# ML estimates for real and hypothetical materials

compound & space group & system & functional & remark & result \\
\hline
germanium-antimony-selenium glass (34 at.% Ge, 10 at.% Sb and 56 at.% Se) & - & - & ML-r2SCAN+rVV10 & a learned potential made the glass & E_form -0.16 eV atom⁻¹ \\
Li3TiTl8Pb3Br21 & P2_1 & - & ML-r2SCAN+rVV10 & - & hole effective mass mp* 4.7 m_e \\
Y2Sn5Ga5 & Pmmm & neutral Ga vacancy defect (Vac_{Ga}), gallium-rich environment & ML-r²SCAN & - & energy of formation -0.02 eV \\
(11-23)-oriented Th2Zr4ScTiB6 surface & R3 & - & ML-r²SCAN & - & work function 3.27 eV \\
ZrPt5Al & P4/mmm & - & ML-r²SCAN & - & estimated bandgap 0.00 eV \\
Sb(0001)/MoO3(100) & - & - & ML-r2SCAN+rVV10 with HSE06 band edges & - & n-type barrier height 0.42 eV \\
Mg20.5Ge16.5Ti3.2O59.8 glass & - & - & an ML model of a learned potential & - & density ρ 3.51 g/cc \\
Sr4PS2Br & I4/mmm & - & ML-r2SCAN+rVV10 & - & average electron effective mass 0.41 m_e \\
HfV6Sn6 & P6/mmm & - & ML-r²SCAN & - & formation enthalpy -0.18 eV atom⁻¹ \\
(110)-oriented gallium arsenide surface & F-43m & from the bulk band edges & ML-HSE & - & ionisation energy 5.30 eV \\
amorphous Fe76Bi24 oxide & - & - & ML-r2SCAN+rVV10 & a learned potential made the glass & density ρ 6.48 g/cc \\
Si23Sc5.6Y3.5Ti2.8O65.2 glass & - & - & ML-HSE & a learned potential made the glass & estimated bandgap energy with band tails included 4.95 eV \\
(112)-oriented P8ON3 surface & Cmmm & - & ML-r²SCAN & - & work function 5.07 eV \\
Ge3PdRh2 & P6/mmm & - & ML-GGA-PBEsol & - & rigidity modulus 58 GPa \\
La6Y3Sc4Co4 & C2/m & - & ML-r²SCAN & - & ρ(300 K) 203 μΩ·cm \\
tungsten-iron-boron glass (60 at.% W, 9 at.% Fe and 31 at.% B) & - & - & ML-r²SCAN & a learned potential made the glass & E_form 0.11 eV atom⁻¹ \\
Sr4ReO5 & R-3m & - & ML-r²SCAN & - & K0 115 GPa \\
Hf15.3Mg13.2Zr9.1La3.7O40.4N18.2 glass & - & - & ML-r2SCAN+rVV10 & a learned potential made the glass & E-modulus 133 GPa \\
Al23.2Si9.5Sc5.3O61.9 glass & - & - & ML-r²SCAN & a learned potential made the glass & estimated bandgap energy with band tails included 4.31 eV \\
RbLiMnCl4 & P2_1/m & - & ML-HSE & - & estimated bandgap 5.56 eV \\
TiN(001)/Ca-ended CaZrO3(010) & - & - & ML-r2SCAN+rVV10 & this method failed a lab check & work of separation 1.12 J m⁻² \\
SrGa6O4N2H2 & P2_1/c & - & ML-HSE & - & estimated bandgap 3.50 eV \\
LiY3As2Se2 & Fmm2 & - & ML-G0W0 with spin-orbit coupling & - & estimated bandgap 1.09 eV \\
PrHfSbO6 & P312 & - & ML-r2SCAN+rVV10 & - & rigidity modulus 63 GPa \\